# Approximate values from a learned model

Within ML-r2SCAN meta-GGA, melt-quenched amorphous Ti51Zr28Si21 (remark: a learned potential made the glass) is found to have a ΔE_form of -0.3 eV per atom.

glassy 35.9P2O5·43.8BaO·20.3B2O3 was studied in ML-r2SCAN+rVV10 (remark: a learned potential made the glass), where its ΔE_form equals -2.7 eV per atom.

glassy 58.3SiO2·37.5ZrO2·4.2Al2O3 was studied in ML-r2SCAN+rVV10 (remark: a learned potential made the glass), where its ΔE_form equals -3.2 eV per atom.

amorphous Zn57Ga37In6 oxide was studied in ML-r2SCAN+rVV10 (remark: a learned potential made the glass), where its ΔE_form equals -1.7 eV per atom.

Within ML-r2SCAN+rVV10, amorphous Ta49B41Al10 oxide (remark: a learned potential made the glass) is found to have a ΔE_form of -2.8 eV per atom.

glassy Si22B51N27 (2.116 g/cm3) was studied in ML-r2SCAN+rVV10 (remark: a learned potential made the glass), where its ΔE_form equals -0.3 eV per atom.

Within ML-r2SCAN+rVV10, amorphous Ge37Sb17Se46 (remark: a learned potential made the glass) is found to have a ΔE_form of -0.1 eV per atom.

Within ML-r2SCAN+rVV10, glassy 57ZnO·43SiO2 (remark: a learned potential made the glass) is found to have a ΔE_form of -2.3 eV per atom.

amorphous Ti45La34Ta21 oxide was studied in ML-r2SCAN+rVV10 (remark: a learned potential made the glass), where its ΔE_form equals -3.5 eV per atom.

glassy 48La2O3·40TiO2·12B2O3 was studied in ML-r2SCAN+rVV10 (remark: a learned potential made the glass), where its ΔE_form equals -3.5 eV per atom.

Within ML-r2SCAN+rVV10, glassy 58ZnO·30SnO2·12WO3 (remark: a learned potential made the glass) is found to have a ΔE_form of -1.8 eV per atom.

Within ML-r2SCAN+rVV10, amorphous W61Ge22Ti10B7 oxide (remark: a learned potential made the glass) is found to have a ΔE_form of -2.2 eV per atom.